Surrogate-model predictions

ML-r2SCAN+rVV10 gives monoclinic Nb6C5(021)/cubic LaCd(100) an ideal work of separation of 3.07 J m-2. ML-r2SCAN+rVV10 gives tetragonal Mo3B2(100)/α2-Ti3Al(10-10) an ideal work of separation of 4.85 J m-2. ML-r2SCAN+rVV10 gives orthorhombic VB(001)/CrB-type NiB(110) an ideal work of separation of 6.2 J m-2. ML-r2SCAN+rVV10 gives tetragonal ZrS(001)/NaTl-type LiGa(111) an ideal work of separation of 0.78 J m-2. ML-r2SCAN+rVV10 predicts that hexagonal FeSn(0001)/C15 YPt2(111) has an ideal work of separation of 3.54 J m-2. ML-r2SCAN+rVV10 gives orthorhombic ZrTe5(010)/1T-PtTe2(0001) an ideal work of separation of 0.27 J m-2. ML-r2SCAN+rVV10 gives hexagonal Cr2AlC(0001)/rhombohedral Ba3As2O8(0001) (remark: this method failed a lab check: work of separation) an ideal work of separation of 0.51 J m-2. ML-r2SCAN+rVV10 predicts that Pm-3m CoAl(111) on P2/c YTaO4(010) (remark: this method failed a lab check: work of separation) has an ideal work of separation of 1.54 J m-2. ML-r2SCAN+rVV10 predicts that tetragonal TiSb2(101)/monoclinic LaTaO4(100) (remark: this method failed a lab check: work of separation) has an ideal work of separation of 0.93 J m-2. ML-r2SCAN+rVV10 gives cubic InP(110)/rhombohedral KTbS2(0001) an ideal work of separation of 0.23 J m-2. ML-r2SCAN+rVV10 predicts that P6/mmm HfB2(10-11) on Pm-3m YPt3(100) has an ideal work of separation of 4.7 J m-2. ML-r2SCAN+rVV10 gives trigonal Ti6O(10-10)/pyroxene-type BiGaO3(100) (remark: this method failed a lab check: work of separation) an ideal work of separation of 4.42 J m-2. ML-r2SCAN+rVV10 predicts that CsCl-type TmTl(111)/rhombohedral Ga2O3(10-11) (remark: this method failed a lab check: work of separation) has an ideal work of separation of 3.11 J m-2. ML-r2SCAN+rVV10 gives Pm-3m TbHg(100) on R-3m PtCoO2(0001) an ideal work of separation of 5.6 J m-2. ML-r2SCAN+rVV10 gives tetragonal Fe2B(001)/orthorhombic ZnSiN2(010) (remark: this method failed a lab check: work of separation) an ideal work of separation of 3.19 J m-2. ML-r2SCAN+rVV10 predicts that fcc Cu(111)/cubic Ca(111) has an ideal work of separation of 2.26 J m-2. ML-r2SCAN+rVV10 gives I-42m V3S(110) on P42/mnm MnF2(110) (remark: this method failed a lab check: work of separation) an ideal work of separation of 1.47 J m-2. ML-r2SCAN+rVV10 predicts that fluorite CaF2(111)/rhombohedral KErTe2(0001) has an ideal work of separation of 0.22 J m-2. ML-r2SCAN+rVV10 gives Pm-3m MgPd(111) on P63/mcm Ta5N6(0001) an ideal work of separation of 2.65 J m-2. ML-r2SCAN+rVV10 predicts that P6/mmm ThNi2(10-10) on Pm-3m ZrRh3(111) has an ideal work of separation of 4.01 J m-2. ML-r2SCAN+rVV10 gives I41/amd TiO2(101) on P63/mmc GaSe(0001) an ideal work of separation of 0.26 J m-2. ML-r2SCAN+rVV10 gives I4/mcm Mo5Ge3(101) on Pm-3m BaMoO3(111) an ideal work of separation of 3.24 J m-2. ML-r2SCAN+rVV10 gives monoclinic HfS3(001)/cubic BaSnO3(110) an ideal work of separation of 0.34 J m-2. ML-r2SCAN+rVV10 predicts that CsCl-type TbZn(110)/tetragonal Ta2Ni(101) has an ideal work of separation of 3.42 J m-2.